These calculated values have been blurred a little, so none is exact

* HfO<sub>2</sub> [Pca2<sub>1</sub>], complex formed by Ta substituting for Hf and Y substituting for Hf: approximate HSE06 association energy (positive if bound) for Ta<sub>Hf</sub><sup>•</sup> + Y<sub>Hf</sub>′ → (Ta<sub>Hf</sub>–Y<sub>Hf</sub>)<sup>×</sup> 0 eV